Machine-learning estimates.

Within ML-r2SCAN+rVV10, without spin-orbit coupling, over all directions, triclinic LiAgPbF6 in P1 is found to have an average electron effective mass of 0.74 m_e.
Within ML-r2SCAN+rVV10, triclinic Pt3H11N6O3PS2 in P-1 is found to have an average electron effective mass of 1.23 m_e.